Task: estimate the ML model of the study of adsorption in HSE06 (starting from r2SCAN's structures) result for a (0001)-oriented surface of Al2Be3C3 (space group R-3m, rhombohedral).
Answer: adsorption energy of H by HSE06 0.7 eV

Q: What does an ML model of the study of adsorption in HSE06 (starting from r2SCAN's structures) give for a (110)-oriented surface of Au2Ge2Ni (space group Immm, orthorhombic)?
A: The adsorption energy of O by HSE06 is 1.2 eV.

Task: estimate the ML model of the study of adsorption in HSE06+D4 (starting from r2SCAN's structures) result for a (31-1)-oriented surface of SSb2W (space group C2/m, monoclinic).
Answer: adsorption energy of OH by HSE06+D4 -0.2 eV

Task: estimate the ML model of the study of adsorption in HSE06+D4 (starting from r2SCAN's structures) result for a (101)-oriented surface of Ag5Al7Sc (space group Imm2, orthorhombic).
Answer: adsorption energy of COOH by HSE06+D4 -1.7 eV

Q: What does ML-RPBE give for a (011)-oriented surface of NbPSe (space group Immm, orthorhombic)?
A: The adsorption energy of OH by RPBE is 0.1 eV.

Q: What does ML-RPBE give for a (0001)-oriented surface of As2CaS4 (space group R-3m, rhombohedral)?
A: The adsorption energy of H by RPBE is 1.0 eV.

Q: What does ML-RPBE give for the (001) surface of Sr3PbI8 (space group P-1)?
A: The adsorption energy of H by RPBE is 1.6 eV.

Task: estimate the ML-RPBE result for the (11-1) surface of VSi2 (space group C2/m).
Answer: adsorption energy of N by RPBE -0.6 eV